We used a machine-learned model to estimate what the named method would give for every value below; these are not calculations or measurements. Some random noise has been added.

The predicted segregation energy for the Al_i defect in the interfacial region of ZrSi2/SiGe(001) (remark: an idealized interface), using ML-predicted r2SCAN, is about -1.9 eV.
The ML-predicted HSE06 number for the total binding energy (fully separated minus clustered, neutral charge states throughout) of the SIn3V cluster in silicon is 7.21 eV.
The ML-predicted r2SCAN functional places the segregation energy (negative when the best interface site is more stable than a site inside the semiconductor) for substitutional Se at the interface of amorphous B0.9Hf0.1O1.55 on Si(001) (remark: an idealized interface; a learned potential made the glass) at -0.4 eV.
With exchange and correlation described by ML-predicted HSE06, the pair binding energy for Ta occupying one Mo site and a single Br atom replacing S side by side in bulk 2H-MoS2 (remark: all defects neutral) is 1.81 eV.
If ML-predicted r2SCAN+rVV10 is used for the NiAl(110)/ZrC(001) (rock salt structure) boundary decorated with 2.3e14 H atoms per square centimetre (remark: this method has passed no lab check, and failed one on pairs that react), the resulting relaxed separation energy per unit area is about 2.0 J/m2.
For an interface between PtGe2 and Si(110) containing an extra Na atom between lattice sites (remark: an idealized interface), we find the ML-predicted r2SCAN segregation energy (energy change on moving the dopant from inside the semiconductor to its most stable interface site) to be about -1.9 eV.
The table lists the ML-predicted HSE06 interstitial detachment energy (cost of moving the added interstitial far from the cluster, all species neutral) for Ru at an interstitial site held at a vacancy whose nearest neighbours include four Zn in germanium as about 2.1 eV.
For the NiAl(110)/Ta-ended CuAl2-type Ta2B(001) interface after the addition of 0.46 ML of B (remark: this method has passed no lab check, and failed one on pairs that react), the impurity-modified work of separation at the ML-predicted r2SCAN+rVV10 level of theory is about 3.6 J/m2.
